Formula; Symmetry; Theory; Result
TaCoAl; F-43m; ML-r²SCAN; valence band DOS mass 4.2 m_e
nickel rhodium arsenide (NiRhAs); Fm-3m, #225; ML-r²SCAN; saturation magnetisation μ_0M_s 0.031 T